# A fitted model's guesses for real and hypothetical materials (not simulated directly)

With ML-r2SCAN with HSE06's shift, we obtain for amorphous Sb₂₈As₁₉Ga₃₅S₁₈ (remark: a learned potential made the glass; this method failed a lab check) a predicted Tauc gap energy ET of 0.6 eV.
Calculations on Al0.8125Ga0.1875P/MgS on GaAs(001) with ML-HSE06 + spin-orbit coupling (remark: this method failed a lab check) yield a CBO (MgS − Al₀.₈₁₂₅Ga₀.₁₈₇₅P) of 0.6 eV.